Rough figures, taken from calculations and perturbed at random.

For reference, the approximate r2SCAN energy relative to the main interface site (in place of Si, in the second atomic layer of Si) for P in place of Ge or Si at the interface of Ge on Si(110) (1.59×10¹⁴ per cm²) is 0.0 eV.
For the energy relative to the main interface site (in place of Ge, in the second atomic layer of Si0.5Ge0.5) of Zn substituting for Ge or Si at the Si0.5Ge0.5/Si(110) heterointerface (at a coverage of 1.19 × 10¹⁴ atoms cm⁻²) (remark: the alloy is an ordered stand-in), approximate r2SCAN yields about 0.05 eV.
The energy relative to the main interface site (in place of Si, in the third atomic layer of Si0.25Ge0.75) for magnesium replacing germanium or silicon at the interface between the Ge layer and the Si0.25Ge0.75(001) substrate (at a coverage of 1.59 × 10¹⁴ atoms cm⁻²) (remark: the alloy is an ordered stand-in), according to approximate r2SCAN, is about 0.23 eV.
In approximate r2SCAN, the energy relative to the main interface site (in place of As, in the third atomic layer of In0.5Ga0.5As) associated with Se in place of As at the interface of In0.5Al0.5As on In0.5Ga0.5As(001) (1.44×10¹⁴ per cm²) is about -0.03 eV.
Approximate HSE06 predicts the energy relative to the main interface site (as an interstitial, in the interface) for Cu_i at the Al0.5Ga0.5As/GaAs(001) heterointerface (at a coverage of 1.56 × 10¹⁴ atoms cm⁻²) to be 0.0 eV.
Here the energy relative to the main interface site (in place of As, in the first atomic layer of In0.5Ga0.5As) for In0.5Al0.5As on (001) In0.5Ga0.5As with Sb substitution for As at the interface (at a coverage of 1.44 × 10¹⁴ atoms cm⁻²) is given by approximate HSE06 as 0.1 eV.
For AlAs on (001) GaAs with O substitution for As at the interface (at a coverage of 1.56 × 10¹⁴ atoms cm⁻²) (remark: a nearly equal site gives another shift), the energy relative to the main interface site (in place of As, in the interior of AlAs) at the approximate HSE06 level of theory is about 0.02 eV.
Result for Cd_Ga or Cd_In at the In0.25Ga0.75As/GaAs(001) interface (at a coverage of 1.56 × 10¹⁴ atoms cm⁻²), approximate HSE06 level, energy relative to the main interface site (in place of Ga, in the second atomic layer of In0.25Ga0.75As): 0.0 eV.
